ML estimates for real and hypothetical materials (not simulated directly):

| compound | symmetry | method | estimated band gap [eV] |
|---|---|---|---|
| KOsONCl₅ | P2₁/m, No. 11 | ML-G0W0 with spin-orbit coupling | 3.15 |
| Li₃Pd₄Sb₄ | C2/m, No. 12 | ML-HSE06 | 0.00 |
| SiSO₄ | P4/nmm, No. 129 | ML-HSE06 | 6.32 |
| CaAgPdF₆ | P3̄1c, No. 163 | ML-HSE06 | 1.44 |
| RbMg₄HgS₁₁ | C2/m, No. 12 | ML-HSE06 | 2.26 |
| Sr4Bi2ScInO12 | P-1 | ML-DD-r²SCANH with spin-orbit coupling | 3.68 |
| SiN | Cmc2₁, No. 36 | ML-HSE06 | 2.73 |
| Ag₂Mo₂PbO₉ | C2/m, No. 12 | ML-HSE06 | 2.44 |
| MgBeSi2P4 | I-4 | ML-HSE06 | 1.93 |
| BaSrP₂S₇ | Pnma, No. 62 | ML-HSE06 | 3.31 |
| H2Li14Pb3O14 | Immm | ML-HSE06 | 3.44 |
| Al₄Zn₈CdSe₁₂S₃ | P4̄m2, No. 115 | ML-HSE06 | 2.69 |